Surrogate-model predictions for known or invented materials (not calculations):

compound	space group	case	functional	remark	result
Pm-3m LuPd(100) on Pnma Sr3SiO(010)	-	-	ML-r²SCAN+rVV10 with HSE06 band edges	this method failed a lab check	ΦBn 0.84 eV
a-Al-Si-Sc-O (cation ratio Al:Si:Sc = 43:39:18)	-	-	ML-hybrid DFT (HSE06)	a learned potential made the glass	estimated gap with tail states 5.58 eV
CdZnTe2	P3m1	Li on Cd's site	ML-hybrid DFT (HSE06)	further charges may be stable	acceptor ionization energy (-/0) 0.07 eV
nickel germanate	No. 227	(3 3 1) slab	an ML model of the study of adsorption in HSE06 (starting from r²SCAN's structures)	-	CO adsorption energy (HSE06) -0.79 eV
P63/mcm Hf5Ge3(0001) grown on P4/nmm lanthanum oxyfluoride (001)	-	-	ML-r²SCAN+rVV10	this method failed a lab check	work of separation 1.68 J/m²
SrLu2(TeO3)4	P-1	-	ML-r²SCANh	without LO-TO splitting	maximum zone-center phonon frequency (no LO-TO splitting) 827 cm^-1
Fm-3m aluminum(100) grown on P63/mmc ruthenium(0001), coincidence cell 2	-	-	ML-r²SCAN+rVV10	this method failed a lab check	work of separation 4.69 J/m²
IrRh7	No. 229	single Ir ↔ Rh site swap, charge: 0	ML-DFT (r2SCAN)	-	antisite pair formation energy (nearby sites) 0.02 eV
AsS4Sb	No. 12	-	ML-r²SCAN+U	without LO-TO splitting	maximum zone-center phonon frequency (no LO-TO splitting) 347 cm^-1
AuRuTa2	No. 139	-	ML-DFT-PBEsol	-	electrical resistivity at 300 K 17.8 uOhm cm
CdK2P2Sr	No. 72	-	ML-hybrid DFT (HSE06)	-	estimated VBM–CBM gap 1.66 eV
InGaAs (56.25% In)/MgSTe (56.25% Te) on InSb(001)	-	-	ML-HSE06 + spin-orbit coupling	this method failed a lab check	valence band offset (first layer relative to the second layer) 1.04 eV
GaInMgTe4	No. 82	-	ML-r²SCAN and r²SCAN+rVV10	-	electronic dielectric constant 7.66
K0.5Na0.5TaO3/KNb0.5Sb0.5O3 on SrTiO3(001)	-	-	an ML model of a dielectric-dependent hybrid + spin-orbit coupling	this method failed a lab check	valence band offset (first layer relative to the second layer) 0.25 eV
H2O4SiZn	No. 7	-	ML-hybrid DFT (HSE06)	-	estimated VBM–CBM gap 5.95 eV
SrZr0.25Hf0.75O3/SrTiO3 on KTaO3(001)	-	-	an ML model of a dielectric-dependent hybrid + spin-orbit coupling	this method failed a lab check	conduction band offset (second layer relative to the first layer) -2.04 eV